{"compound": "Mg2Zn3HgS6", "space_group": "C2/c", "method": "ML-r²SCAN shifted to the HSE06 gap", "estimated energy difference ΔE (absorption onset minus band gap) [eV]": 0.106}
{"compound": "SrK2Cl4", "space_group": "C2/m", "method": "ML-r²SCAN+rVV10 shifted to the HSE06 gap", "refractive index extrapolated to infinite wavelength": 1.565}
{"compound": "Cs2AsTe3", "space_group": "P21/c", "method": "ML-r²SCAN+rVV10", "net magnetic moment μ [μB/atom]": 0.000}
{"compound": "Ga(BrO3)3 (10-11) surface", "space_group": "P6_3", "system": "from the bulk band edges", "method": "ML-hybrid DFT (HSE06)", "E_vac − E_CBM [eV]": 3.79}
{"compound": "TiNbCr4", "space_group": "F-43m", "method": "ML-DFT (r2SCAN)", "magnetic energy difference ΔE = E_other − E_FM (lowest-energy other order) [meV per magnetic atom]": 2}
{"compound": "Ba4Mn3PtO12", "space_group": "P-1", "method": "ML-DFT (r2SCAN)", "modulus of elasticity [GPa]": 126}
{"compound": "SrZnMnF6", "space_group": "P312", "method": "ML-r²SCAN+U shifted to the HSE06 gap", "absorption threshold for vertical transitions at α = 1 μm⁻¹ [eV]": 6.81}
{"compound": "K3Nb3O6(RhO3)2", "space_group": "P31m", "method": "ML-DFT (r2SCAN)", "electron eff. mass (ab plane) [m0]": 1.41}